Values estimated by a neural network for possibly hypothetical materials:

compound	symmetry	method	birefringence magnitude
Ag3ZnF6	P2_1/c, No. 14	ML-r2SCAN and HSE06	0.187
Ba8Al6Pb2Se19	C2/m, No. 12	ML-r2SCAN and r2SCAN+rVV10	0.084
Ca2MnUO6	Fm-3m, No. 225	ML-hybrid DFT (HSE06)	0.010
CoGeF6	R-3, No. 148	ML-hybrid DFT (HSE06)	0.007
Ra2ZrNi4S4O21	Cc	ML-r2SCAN+U and HSE06	0.032
La2NI3	P-1, No. 2	ML-hybrid DFT (HSE06)	0.084
HfTi2Si4O14	P2_1/c, No. 14	ML-hybrid DFT (HSE06)	0.067
TiBr2	P-3m1, No. 164	ML-hybrid DFT (HSE06)	0.255
ZrWMoO8	P3m1, No. 156	ML-hybrid DFT (HSE06)	0.081
PuCl3	P-1, No. 2	ML-r2SCAN+U+rVV10 and HSE06	0.123
ScAuTe2	R-3m, No. 166	ML-r2SCANh, of the electrons alone, at long wavelengths	0.411
Cd2Si3BiAsP3	P-1, No. 2	ML-r2SCANh, of the electrons alone, at long wavelengths	0.278
Cr2SiS4	Pnma	ML-hybrid DFT (HSE06)	0.171
CsYSnCl6	P312	ML-hybrid DFT (HSE06)	0.101
LiCl3Nb2O6	C2/m	ML-r2SCAN+U, of the electrons alone, at long wavelengths	0.364
Rb2Li4Pt3Br18	Fm-3m	ML-r2SCAN and r2SCAN+rVV10	0.000
CeHo3S6	P2_1/m, No. 11	ML-r2SCAN+U and HSE06	0.037
HgGa12P12S	R3, No. 146	ML-r2SCANh, of the electrons alone, at long wavelengths	0.017
BV(P2O7)2	P1	ML-r2SCAN+U and HSE06	0.097
TaSe2S2	Pnma, No. 62	ML-hybrid DFT (HSE06)	0.897
CoIr2S4	Fd-3m, No. 227	ML-r2SCAN and HSE06	0.000
Mn4Ta2O9	P-3c1, No. 165	ML-hybrid DFT (HSE06)	0.072
U3TaTe4	P-43m, No. 215	ML-hybrid DFT (HSE06)	0.036
YAgTeS	P2_1, No. 4	ML-hybrid DFT (HSE06)	0.134
LiGe4Mo3O14	C2/c	ML-hybrid DFT (HSE06)	0.175
Ba2BiSbO6	I4/m, No. 87	ML-hybrid DFT (HSE06)	0.020
SrScAsO	P63mc	ML-DFT (r2SCAN)	0.472
K2NaGd3Ge3O12	Pnma, No. 62	ML-hybrid DFT (HSE06)	0.018
In2Ag6B2P4O19	P-1, No. 2	ML-DFT (r2SCAN)	0.035
GaPtF7	P2_1/c, No. 14	ML-r2SCAN0, of the electrons alone, at long wavelengths	0.036
BaAg6P4S13	P-1, No. 2	ML-r2SCAN and r2SCAN+rVV10	0.158
Y2Mg2O5	P2_1/m, No. 11	ML-DFT (r2SCAN)	0.049